* SrSnO3(010) [Pnma]/AgYTe2(001) [P-421m] interface: ML-r2SCAN+rVV10 (remark: this method failed a lab check) work of separation 1.3 J/m²